This document contains no calculations or measurements, only machine-learned estimates of what each named method would give. Some random noise has been added.

System: Sn(100) deposited over N at 6.9 atoms per nm² on B-ended HfB2(0001) (aluminium diboride structure) (remark: not checked against measurements); functional: ML-estimated r2SCAN; relaxed film-substrate work of separation: about 1.2 J/m².
Within ML-estimated r2SCAN+rVV10, the relaxed interfacial work of separation for a film of Al3Sc(111) on TiSi2(010) (C49 structure) with a sheet density of 6.2e14 O atoms per cm² at the interface (remark: this method has passed no lab check, and failed one on pairs that react) comes to 1.7 J/m2.
For the dopant-decorated vacancy Sb2Ga2V in Ge (Fd-3m), the total binding energy (fully separated minus clustered, neutral charge states throughout) at the ML-estimated HSE06 level of theory is 4.5 eV.
In this work, the capture energy (drop in energy on adding one neutral interstitial to the neutral cluster) for a single W interstitial added to a vacancy decorated with four Mg on adjacent substitutional sites in Si at the ML-estimated HSE06 level is 2.33 eV.
Turning to the 1NN complex of an interstitial Ta atom with one As atom in place of a host O atom in fluorite CeO2, the ML-estimated HSE06 binding energy (neutral pair relative to its separate neutral parts, positive if bound) amounts to 1.3 eV.
